InP in P63mc, (21-30) slab
functional: ML-r2SCAN
surface formation energy: 0.66 J m-2

Zr2Cu2Zn3 in C2/m
functional: ML-r2SCAN
modulus of elasticity in shear: 56 GPa

interface between Pt3Sn(111) and LaGaO3(010)
functional: ML-r2SCAN+rVV10 with HSE06 band edges
Schottky barrier height for electrons: 3.26 eV

Sr5Al4 in C2/m, (40-1) slab
functional: ML-r2SCAN
surface formation energy: 0.55 J m-2

Fm-3m YSb(100)/Fm-3m K2Te(111) contact
functional: ML-r2SCAN+rVV10 with HSE06 band edges
remark: this method failed a lab check
Schottky barrier height for electrons: 1.25 eV

CsRb4In2H2Br9 in P-3m1
functional: ML-r2SCAN+rVV10
electron band mass: 0.54 m_0

La2MgTiO6 in P21/c, (010) slab, from the bulk band edges
functional: ML-HSE06
ionization energy: 7.22 eV

bilayer TaCoTe2
functional: ML-r2SCAN+rVV10
remark: this method failed a lab check
work of adhesion (Wad): 0.372 J m-2

P63/mmc Nb2GaC(0001)/Fm-3m TaN(100), coincidence cell 2
functional: ML-r2SCAN+rVV10
remark: this method failed a lab check
ideal work of separation (W_sep): 3.62 J m-2

Hf2Mo2C3 in C2/m
functional: ML-r2SCAN
bulk modulus B0: 231 GPa

NbSi15As8P8 in C2
functional: ML-HSE06
estimated Eg: 0.91 eV

Mo3Ge on AlP(001)
functional: ML-r2SCAN with HSE06 band edges
remark: this method failed a lab check
Schottky barrier height for electrons: 0.66 eV

Dy2ZnSe4 in Pnma
functional: ML-HSE06
remark: 4f levels left out
estimated Eg: 2.71 eV

GaVO3 in P63/mmc, (21-30) slab, from the bulk band edges
functional: ML-r2SCAN+U
ionization energy: 5.06 eV

Ca2HgZn4Ge3 in P-3m1
functional: ML-r2SCAN
estimated Eg: 0.00 eV

Nb2Zn3In3 in P-4m2
functional: ML-r2SCAN
bulk modulus B0: 113 GPa

YHfZr2N4 in R3m
functional: ML-r2SCAN
modulus of elasticity in shear: 158 GPa

Ba3Bi6O11F2 in P21
functional: ML-r2SCAN
static εr: 21.6

CaNi2WO6 in P21/c
functional: ML-r2SCAN+U
mh: 6.1 m_0

ScPdZn in P-62m
functional: ML-r2SCAN
ΔHf: -0.71 eV atom⁻¹

β-Al0.75Ga1.25O3/β-Al1.25In0.5Ga0.25O3 heterojunction, pseudomorphic on β-Al0.25Ga1.75O3(001)
functional: an ML model of a dielectric-dependent hybrid+SOC
remark: this method failed a lab check
conduction band offset Ec(β-Al1.25In0.5Ga0.25O3) − Ec(β-Al0.75Ga1.25O3): -0.22 eV

TiO(SeO4) in C2/c
functional: ML-HSE06
ion-clamped dielectric constant: 3.77

Sb5Cu4Te4 in I4/m, neutral Cu vacancy (V_Cu), Cu-rich conditions
functional: ML-r2SCAN+rVV10
formation energy E_f: 0.19 eV

Sc2ZnTe in Cmcm
functional: ML-r2SCAN
bulk modulus B0: 71 GPa